Estimated by a model fitted to DFT

Q: What does estimated r²SCAN+rVV10 give for GaAs(110) covered by FePd(001) (remark: this method failed a lab check: work of separation)?
A: The W_sep is 2.3 J m⁻².

Q: What does estimated r²SCAN+rVV10 give for WSe₂(0001) covered by B₁₃C₂(0001) (remark: this method failed a lab check: work of separation)?
A: The W_sep is 0.7 J m⁻².

Q: What does estimated r²SCAN+rVV10 give for Nb(110) covered by Cu₂GeTe₃(101)?
A: The W_sep is 2.7 J m⁻².

Task: estimate the estimated r²SCAN+rVV10 result for R-3m AgScO2(0001) on P-4m2 AlInP2(100) [zincblende (110)].
Answer: W_sep 1.7 J m⁻²

Task: estimate the estimated r²SCAN+rVV10 result for Cu₂CdSnS₄(103) covered by Cu(110) (remark: this method failed a lab check: work of separation).
Answer: W_sep 1.8 J m⁻²

Task: estimate the estimated r²SCAN+rVV10 result for Tl(101̄1) covered by Ta₂AlC(0001).
Answer: W_sep 2.3 J m⁻²

Q: What does estimated r²SCAN+rVV10 give for ZrB₂(112̄0) covered by ZrS(001)?
A: The W_sep is 2.4 J m⁻².

Task: estimate the estimated r²SCAN+rVV10 result for P4/mmm TiAlN2(110) [rock salt (100)] on Ima2 Sr2In2O5(100) (remark: this method failed a lab check: work of separation).
Answer: W_sep 2.2 J m⁻²

Task: estimate the estimated r²SCAN+rVV10 result for P4/mbm RbAlF4(001) on R-3m Ge4As2Te7(0001).
Answer: W_sep 0.2 J m⁻²

Task: estimate the estimated r²SCAN+rVV10 result for Ti₆O(0001) covered by WC(112̄0).
Answer: W_sep 6.3 J m⁻²

Q: What does estimated r²SCAN+rVV10 give for MgTe(101̄0) covered by TaNi₂(110) (remark: this method failed a lab check: work of separation)?
A: The W_sep is 1.5 J m⁻².

Task: estimate the estimated r²SCAN+rVV10 result for LiF(100) covered by Si(111).
Answer: W_sep 0.4 J m⁻²

Q: What does estimated r²SCAN+rVV10 give for Cr(110) in contact with HfGeO₄(001) (scheelite type) (remark: this method failed a lab check: a work of adhesion's change between two substrates)?
A: The W_sep is 2.5 J m⁻².

Q: What does estimated r²SCAN+rVV10 give for C2221 Y3TaO7(010) on Pa-3 FeS2(100)?
A: The W_sep is 1 J m⁻².

Task: estimate the estimated r²SCAN+rVV10 result for P63/mmc Cr2AlC(0001) on Pnnm CuSe2(010).
Answer: W_sep 2.9 J m⁻²

Q: What does estimated r²SCAN+rVV10 give for P21212 Pd7Se4(100) on I4/mmm TiGa3(001)?
A: The W_sep is 2.9 J m⁻².

Task: estimate the estimated r²SCAN+rVV10 result for Pd₅B₂(100) covered by NdZn(110).
Answer: W_sep 3.1 J m⁻²

Task: estimate the estimated r²SCAN+rVV10 result for Cu(100) covered by YIr₂(111).
Answer: W_sep 3.1 J m⁻²

Task: estimate the estimated r²SCAN+rVV10 result for Ta₂AlC(0001) covered by NdTe(100).
Answer: W_sep 2.2 J m⁻²

Task: estimate the estimated r²SCAN+rVV10 result for DyH₂(111) covered by AcH₂(111).
Answer: W_sep 0.9 J m⁻²

Task: estimate the estimated r²SCAN+rVV10 result for CsGeI₃(112̄0) covered by cubic BN(110).
Answer: W_sep 0.2 J m⁻²

Task: estimate the estimated r²SCAN+rVV10 result for R-3m PdCoO2(0001) on P21/m ZrTe3(001).
Answer: W_sep 2.5 J m⁻²

Task: estimate the estimated r²SCAN+rVV10 result for AgMg(110) on WSi2(101) (molybdenum disilicide structure) (remark: this method has passed no lab check, and failed one on pairs that react).
Answer: W_sep 2.2 J m⁻²

Q: What does estimated r²SCAN+rVV10 give for TiN(001) in contact with InTaO₄(010) (wolframite type) (remark: this method failed a lab check: a work of adhesion's change between two substrates)?
A: The W_sep is 1.4 J m⁻².

Q: What does estimated r²SCAN+rVV10 give for La₂BiO₂(103) covered by Zr₅Al₃C(101̄1)?
A: The W_sep is 1.9 J m⁻².

Task: estimate the estimated r²SCAN+rVV10 result for Th₃N₄(0001) covered by ZrW₂(111) (remark: this method failed a lab check: work of separation).
Answer: W_sep 2.9 J m⁻²

Q: What does estimated r²SCAN+rVV10 give for rhombohedral GeTe(112̄0) covered by CoGa(110) (remark: this method failed a lab check: work of separation)?
A: The W_sep is 1.6 J m⁻².

Task: estimate the estimated r²SCAN+rVV10 result for Cmcm ScSi(001) on F-43m BeS(100) (remark: this method failed a lab check: work of separation).
Answer: W_sep 1.4 J m⁻²

Q: What does estimated r²SCAN+rVV10 give for Sr₂SnS₄(010) covered by TaP(103) (remark: this method failed a lab check: work of separation)?
A: The W_sep is 0.6 J m⁻².

Task: estimate the estimated r²SCAN+rVV10 result for DyH₂(110) covered by WC(112̄0).
Answer: W_sep 3 J m⁻²

Q: What does estimated r²SCAN+rVV10 give for Mo₂N(100) covered by Sn(110)?
A: The W_sep is 2.2 J m⁻².

Q: What does estimated r²SCAN+rVV10 give for Pm-3m BaNbO3(110) on P63/mmc Tl(0001)?
A: The W_sep is 0.6 J m⁻².